However they are worded, all statements below give machine-learned estimates of the named method's results, not calculations or measurements. Some random noise has been added.

For interstitial Cr next to interstitial Ti in rutile TiO2 (P42/mnm), the pair binding energy (neutral defects, > 0 is attractive) at the estimated hybrid DFT (HSE06) level of theory is about -0.84 eV.
With estimated hybrid DFT (HSE06), the pair binding energy for neutral defects (energy cost of separating the pair) for the $\mathrm{Ca_{Cd}}$-$\mathrm{Ni_{Cd}}$ associate in zinc-blende cadmium telluride is 0.4 eV.
Note on a single F atom replacing Mo next to the F-on-Mo substitution in 1L-MoTe₂: pair binding energy (neutral charge states, negative if unbound) with estimated hybrid DFT (HSE06) is 1.77 eV.
Based on estimated hybrid DFT (HSE06), the binding energy (positive if they attract) (between neutral defects) for an Al–H defect pair (Al_{i}–H_{i}) in anatase TiO2 is estimated at about 0.0 eV.
